# Output of a DFT surrogate for materials that may not exist

ML-r2SCAN+rVV10 run on TaN(100)–phosphorene monolayer interface finished: work of adhesion W_adh for rigid separation = 3.0 J/m²
ML-r2SCAN+rVV10 run on graphite–PdS2 monolayer interface finished: work of adhesion W_adh for rigid separation = 0.3 J/m²
ML-r2SCAN+rVV10 run on IrTe2–MoS2 monolayer interface finished: work of adhesion W_adh for rigid separation = 0.3 J/m²
ML-r2SCAN+rVV10 run on monolayer Bi2Se3 on Co(10-10) finished: work of adhesion W_adh for rigid separation = 3.2 J/m²
ML-r2SCAN+rVV10 run on Ru(10-10)–h-BN monolayer interface finished: work of adhesion W_adh for rigid separation = 0.7 J/m²
ML-r2SCAN+rVV10 run on monolayer PtSe2 on Ag(110) finished: work of adhesion W_adh for rigid separation = 0.9 J/m²
ML-r2SCAN+rVV10 run on monolayer ZrS3 on AuAl2(111) finished: work of adhesion W_adh for rigid separation = 1.8 J/m²
ML-r2SCAN+rVV10 run on W(110)–Bi2Te3 monolayer interface finished: work of adhesion W_adh for rigid separation = 3.3 J/m²
ML-r2SCAN+rVV10 run on NiAl(110)–Bi2Te3 monolayer interface finished: work of adhesion W_adh for rigid separation = 1.0 J/m²
ML-r2SCAN+rVV10 run on Ni(110)–Bi2Te3 monolayer interface finished: work of adhesion W_adh for rigid separation = 2.7 J/m²
ML-r2SCAN+rVV10 run on Tl(10-10)–MoSi2N4 monolayer interface finished: work of adhesion W_adh for rigid separation = 0.3 J/m²
ML-r2SCAN+rVV10 run on ZrSiSe–PdS2 monolayer interface finished: work of adhesion W_adh for rigid separation = 0.3 J/m²
ML-r2SCAN+rVV10 run on NbS2–MoTe2 monolayer interface finished: work of adhesion W_adh for rigid separation = 0.4 J/m²
ML-r2SCAN+rVV10 run on monolayer h-BN on HfSiS finished: work of adhesion W_adh for rigid separation = 0.3 J/m²
ML-r2SCAN+rVV10 run on Cd(10-10)–MoSSe monolayer (Se side down) interface finished: work of adhesion W_adh for rigid separation = 0.4 J/m²
ML-r2SCAN+rVV10 run on Ti3C2Cl2–BiOCl monolayer interface finished: work of adhesion W_adh for rigid separation = 0.2 J/m²
ML-r2SCAN+rVV10 run on graphite–SnO monolayer interface finished: work of adhesion W_adh for rigid separation = 0.2 J/m²
ML-r2SCAN+rVV10 run on TiN(110)–MoSe2 monolayer interface finished: work of adhesion W_adh for rigid separation = 1.2 J/m²
ML-r2SCAN+rVV10 run on Cr(110)–SnS monolayer interface finished: work of adhesion W_adh for rigid separation = 4.2 J/m²
ML-r2SCAN+rVV10 run on TiS2–α-In2Se3 monolayer (tetrahedral In down) interface finished: work of adhesion W_adh for rigid separation = 0.2 J/m²
ML-r2SCAN+rVV10 run on NiSi2(111)–BiOBr monolayer interface finished: work of adhesion W_adh for rigid separation = 0.3 J/m²
ML-r2SCAN+rVV10 run on Rh(100)–PtTe2 monolayer interface finished: work of adhesion W_adh for rigid separation = 2.2 J/m²
ML-r2SCAN+rVV10 run on Ag(100)–α-In2Se3 monolayer (tetrahedral In down) interface finished: work of adhesion W_adh for rigid separation = 0.6 J/m²
ML-r2SCAN+rVV10 run on monolayer WSSe (S side down) on Cu(110) finished: work of adhesion W_adh for rigid separation = 1.0 J/m²
ML-r2SCAN+rVV10 run on Pt3Sn(111)–BiOCl monolayer interface finished: work of adhesion W_adh for rigid separation = 0.3 J/m²
ML-r2SCAN+rVV10 run on NiSi2(110)–BiOI monolayer interface finished: work of adhesion W_adh for rigid separation = 0.3 J/m²
ML-r2SCAN+rVV10 run on Nb2CS2–WSi2N4 monolayer interface finished: work of adhesion W_adh for rigid separation = 0.3 J/m²
ML-r2SCAN+rVV10 run on monolayer GeSe on HfTe2 finished: work of adhesion W_adh for rigid separation = 0.3 J/m²
ML-r2SCAN+rVV10 run on NbSe2–Sb2Te3 monolayer interface finished: work of adhesion W_adh for rigid separation = 0.3 J/m²
ML-r2SCAN+rVV10 run on monolayer h-BN on In(101) finished: work of adhesion W_adh for rigid separation = 0.3 J/m²
ML-r2SCAN+rVV10 run on TaN(110)–antimonene monolayer interface finished: work of adhesion W_adh for rigid separation = 2.5 J/m²
ML-r2SCAN+rVV10 run on Y(0001)–BiOI monolayer interface finished: work of adhesion W_adh for rigid separation = 1.3 J/m²